ML estimates for known or invented materials (not calculations)

Calculations on Mo₂InZn₂Hf in C2/m with ML-DFT-r2SCAN yield an imaginary part of the dielectric constant due to interband transitions at 0.5 eV of 42.6.
With ML-r²SCAN+U, we obtain for Cr₃Zn₂V₃CaO₁₂ in P2₁ (evaluated at temperature T = 300 K) a 90% thermal conductivity accumulation frequency of 183 cm⁻¹.
With ML-r²SCAN+U and HSE06, we obtain for Cr₄ScCa₃F₂₀ in Ima2 a largest thin-film piezoelectric coefficient e31,f of 0.165 C/m².
Calculations on Zn₄Zr₂Ca₃ in C2/m with ML-DFT-r2SCAN yield an imaginary part of the dielectric constant due to interband transitions at 5 eV of 4.62.
Calculations on Pd₆Ni₂Ta in Fmmm with ML-DFT-r2SCAN yield an inverse volume compressibility of 198 GPa.
With ML-DFT-HSE06, we obtain for Hg3CdTe4 in P-4m2 a real part of the refractive index of 3.25.
With ML-r²SCAN+U+rVV10, we obtain for VPuKCl₆ in P3̄1c a lattice vibrational free energy at 298 K of -34 meV per atom.
With ML-r²SCAN+D4, we obtain for Nb2Ni3S8 in Pbam a total magnetic moment per atom of 0.000 μ_B/atom.
With ML-r²SCAN+rVV10, we obtain for Zn (0001) in contact with Si-terminated La₂SiO₅ (010) (remark: this method failed a lab check) a W_adh (upper limit 2 × metal surface energy) of 0.60 J/m^2.
With ML-DFT-r2SCAN, we obtain for Sc8GeAc3Te4 in R-3m a reflectivity for light of wavelength 550 nm of 39.7 %.
Calculations on GaCo₂Gd₂C in Immm with ML-DFT-r2SCAN yield a maximum phonon gap of 359 cm⁻¹.
Calculations on ZrFe3C4 in Pm-3m with ML-DFT-r2SCAN yield a Ranganathan–Ostoja-Starzewski anisotropy index of 0.59.